Estimates, from a fitted model

For each compound: ML-estimated incompressibility [GPa]; ML-estimated volume per atom V₀ [Å³/atom]; ML-estimated highest phonon frequency [cm⁻¹]; ML-estimated enthalpy of formation from the elements [eV/atom]
Ba4Nd4AsBrO12 = 95, 18.0, 710, -3.19
AgBC4O8 = 23.2, 12.3, 2200, -1.31
NdMnAsO0.96F0.04 = 75, 18.4, 420, -2.06
Sc0.27Hf0.73 = 86, 23, 170, -0.09
Cs2MnBr6 = 12.1, 34, 240, -1.45
MgTe3In0.072B0.408 = 31.1, 29, 580, -0.45
V3As7 = 122, 16.2, 340, -0.37
CsCuF3 = 30.2, 17.0, 520, -2.37
TmNO4 (I41/amd, tetragonal) = 93, 11.7, 1400, -1.77
Mg(CN)2 = 25.2, 18.0, 2300, -0.28
Cs2SBr6 (Fm-3m, cubic) = 13.5, 34, 300, -1.01
Nd5O4(RuO3)2Cl3 (C2/m, monoclinic) = 100, 15.6, 690, -2.83
GeV = 146, 14.5, 340, -0.34
Zn0.98Fe2Co0.02O4 = 175, 10.6, 650, -1.76
V0.0273Nb0.8817B2 = 290, 8.9, 830, -0.74
HoB2Mo2 = 178, 13.7, 640, -0.46
Ti0.9149O0.1Cu1.9551Ge0.03 = 150, 13.0, 340, -0.25
NaEuFe4As4 = 56, 17.9, 300, -0.49
Li2PCoO5 = 92, 9.6, 1200, -2.27
CoRu3 (Pnma, orthorhombic) = 282, 13.0, 260, 0.04
Fm-3m Co0.25Fe0.75N = 201, 9.8, 650, -0.20
Ca3Fe2O6 = 139, 12.4, 670, -2.61
FeI2F8 = 18.6, 16.8, 640, -1.70
Sr9LaBMo3N14 = 82, 16.8, 1200, -1.09